non-crystalline GeTeSe (atomic ratio Ge:Te:Se = 18:42:40) was studied in ML-r2SCAN meta-GGA (remark: a learned potential made the glass), where its static dielectric constant ε$_0$ equals 16.
non-crystalline NbGeSe (atomic ratio Nb:Ge:Se = 24:53:23) was studied in ML-r2SCAN meta-GGA (remark: a learned potential made the glass), where its static dielectric constant ε$_0$ equals 21.
amorphous As33Se67 was studied in ML-r2SCAN meta-GGA (remark: a learned potential made the glass), where its static dielectric constant ε$_0$ equals 11.
amorphous W69Ti17Hf14 oxide was studied in ML-r2SCAN meta-GGA (remark: a learned potential made the glass), where its static dielectric constant ε$_0$ equals 12.
amorphous C60B25P15 oxide was studied in ML-r2SCAN meta-GGA (remark: a learned potential made the glass), where its static dielectric constant ε$_0$ equals 4.6.
amorphous Ni75H25 at 2.319 g/cm³ was studied in ML-r2SCAN meta-GGA (remark: a learned potential made the glass), where its static dielectric constant ε$_0$ equals 15.
Within ML-r2SCAN meta-GGA, non-crystalline SiAsSe (atomic ratio Si:As:Se = 14:19:67) (remark: a learned potential made the glass) is found to have a static dielectric constant ε$_0$ of 8.
Within ML-r2SCAN meta-GGA, non-crystalline Si–La–Li–O (24.5 at.% Si, 6.8 at.% La, 6.4 at.% Li and 62.3 at.% O) (remark: a learned potential made the glass) is found to have a static dielectric constant ε$_0$ of 8.